Predictions of a model fitted to DFT (not simulated directly).

## glassy tantalum-tellurium-selenium (11 at.% Ta, 36 at.% Te and 53 at.% Se)
ML-r2SCAN+rVV10 results
remark: a learned potential made the glass
dens.: 5.34 g cm⁻³

## glassy Ti24.3B8.7Zr1.7O65.2
ML-r2SCAN+rVV10 results
remark: a learned potential made the glass
dens.: 3.58 g cm⁻³

## glassy germanium-silicon-tellurium-selenium (43 at.% Ge, 5 at.% Si, 14 at.% Te and 38 at.% Se)
ML-r2SCAN+rVV10 results
remark: a learned potential made the glass
dens.: 4.78 g cm⁻³

## amorphous Al35Zr34La20Nb11 oxide
ML-r2SCAN+rVV10 results
remark: a learned potential made the glass
dens.: 4.96 g cm⁻³